Estimated by a model fitted to DFT

We ran ML-predicted HSE06 on the nearest-neighbour pair of C on the Ce sublattice and interstitial C in fluorite CeO2 and found that its pair binding energy (C_Ce(0) + C_i(+4) → C_Ce–C_i(+4)) is 2.55 eV.
We ran ML-predicted HSE06 on the Mg_Zr-V_Zr pair in Hf0.5Zr0.5O2 in hafnia's polar orthorhombic form, with Hf and Zr in alternate (001) planes (remark: shallow levels aren't counted) and found that its -2/-3 thermodynamic level (from VBM) is 1.99 eV.
We ran ML-HSE06 on a complex of boron substituting for carbon and a fluorine interstitial in 4H-SiC in P63mc (remark: shallow levels aren't counted) and found that its thermodynamic +1/0 level above the valence band is 0.87 eV.
When Co on interstitial sites [+2] in polar orthorhombic HfO2 is calculated with surrogate r2SCAN, the migration barrier is 2.71 eV.
We ran ML-estimated HSE06 on an extra, interstitial Ni atom beside Zn in place of one Al atom in alpha-Al2O3 in R-3c and found that its association energy for Zn_Al(-1) + Ni_i(+2) → Zn_Al–Ni_i(+1) is 1.28 eV.
When a nearest-neighbor pair of an extra, interstitial O atom and a Li interstitial in wurtzite ZnO is calculated with ML-HSE06, the binding energy (positive if they attract) (Fermi level at the conduction band's bottom) is 0.26 eV.
We ran surrogate HSE06 on a vacant S site beside Si on the Mo site in bulk 2H-MoS2 and found that its binding energy associated with Si_Mo(-1) + v_S(-1) → Si_Mo–v_S(-2) is 0.49 eV.
We ran surrogate HSE06 on interstitial carbon beside a vacancy on the silicon site in SiGe, ordered as zinc blende (the real alloy is random) and found that its binding energy evaluated at the conduction band's bottom is 1.92 eV.
When Y at a site normally held by Ga paired with Cl occupying one As site at nearest-neighbour distance in zinc-blende GaAs is calculated with ML-HSE06 (remark: shallow levels aren't counted), the transition level below conduction band (+1/0) is 0.43 eV.
We ran surrogate HSE06 on substitutional Br on the O sublattice next to substitutional Mg on the Ga sublattice in crystalline InGaZnO4, with Ga and Zn ordered in rows (remark: shallow levels aren't counted) and found that its (+3/+2) level measured from the valence band maximum is 0.09 eV.
We ran surrogate r2SCAN on vacancy-assisted P on N sites (with V_N) in TiN (rock-salt) and found that its activation energy for migration is 3.87 eV.
We ran estimated HSE06 on Na at an interstitial site and the Al-on-B substitution side by side in cubic BAs in F-43m and found that its binding energy (Fermi level at mid-gap) is 0.15 eV.